Compound & Symmetry & Functional & Bulk modulus K [GPa] \\
\hline
CaTh3P4 & Cmmm & ML-r2SCAN+rVV10 & 98 \\
ScAs$_3$O$_{14}$P$_2$ & #81 & ML-r2SCAN+rVV10 & 50.6 \\
NiCoZrYSb$_2$ & #160 & ML-DFT-r2SCAN & 119 \\
RuIn$_3$Ga$_4$ & #123 & ML-DFT-r2SCAN & 70 \\
CuCoY & #74 & ML-DFT-r2SCAN & 98 \\
In$_3$Ir$_2$NiPd$_3$ & #189 & ML-DFT-r2SCAN & 176 \\
TiFeCu6 & P4/mmm & ML-DFT-r2SCAN & 157 \\
Co$_4$Hf$_3$Y$_2$ & #25 & ML-DFT-r2SCAN & 98 \\
Hg$_8$PbBe$_4$Hf$_{12}$Se$_4$ & #12 & ML-r2SCAN+rVV10 & 92 \\
CsFeC$_2$O$_6$ & #148 & ML-r2SCAN+U & 49.9 \\
RbGeSe & #164 & ML-r2SCAN+rVV10 & 21.9 \\
Li3Ag2F4 & P3m1 & ML-DFT-r2SCAN & 70 \\